Estimated by a model fitted to DFT

surrogate r2SCAN+rVV10 predicts that tetragonal Ti₅Si₄(101)/tetragonal Ti₄O₅(001) has a work of separation (WoS) of 2.45 J m⁻².

surrogate r2SCAN+rVV10 predicts that Pm-3m YPd3(110) on P63/mmc SrIn2P2(10-10) (remark: this method failed a lab check: work of separation) has a work of separation (WoS) of 1.87 J m⁻².

surrogate r2SCAN+rVV10 gives cubic SrS(100)/tetragonal GeO₂(110) a work of separation (WoS) of 0.72 J m⁻².

surrogate r2SCAN+rVV10 gives tetragonal RbN₃(112)/tetragonal BaCu₂O₂(001) a work of separation (WoS) of 0.49 J m⁻².

surrogate r2SCAN+rVV10 predicts that orthorhombic ZrSi₂(010)/cubic LaMg₃(110) has a work of separation (WoS) of 2.5 J m⁻².

surrogate r2SCAN+rVV10 gives I41/amd WB(112) on Fm-3m CaS(100) (remark: this method failed a lab check: work of separation) a work of separation (WoS) of 1.05 J m⁻².

surrogate r2SCAN+rVV10 gives cubic ScRh₃(111)/tetragonal Hf₃Si₂(100) a work of separation (WoS) of 4.36 J m⁻².

surrogate r2SCAN+rVV10 gives Fm-3m Pd(100) on R-3 MgPSe3(0001) (remark: this method failed a lab check: work of separation) a work of separation (WoS) of 1.4 J m⁻².

surrogate r2SCAN+rVV10 gives cubic V₃Si(111)/rhombohedral Bi₃Se₄(0001) a work of separation (WoS) of 3.16 J m⁻².

surrogate r2SCAN+rVV10 gives K(110) on top of K-terminated KMgF₃(001) (remark: this method failed a lab check: a work of adhesion's change between two substrates) an interfacial cleavage energy of 0.18 J m⁻².

surrogate r2SCAN+rVV10 predicts that cubic CoSi(111)/tetragonal FePd(101) has a work of separation (WoS) of 3.42 J m⁻².

surrogate r2SCAN+rVV10 gives hexagonal Ta₄AlC₃(0001)/cubic Nb₃Pt(100) a work of separation (WoS) of 5.18 J m⁻².

surrogate r2SCAN+rVV10 gives orthorhombic Mo₂C(101)/hexagonal Dy(0001) a work of separation (WoS) of 3.87 J m⁻².

surrogate r2SCAN+rVV10 predicts that cubic Mo(110)/cubic GaAs(100) (remark: this method failed a lab check: work of separation) has a work of separation (WoS) of 3.23 J m⁻².

surrogate r2SCAN+rVV10 gives tetragonal Nb₅Se₄(100)/cubic YAg(110) a work of separation (WoS) of 1.23 J m⁻².

surrogate r2SCAN+rVV10 gives hexagonal YGa₂(11-20)/rhombohedral Ge₄As₂Te₇(0001) (remark: this method failed a lab check: work of separation) a work of separation (WoS) of 0.97 J m⁻².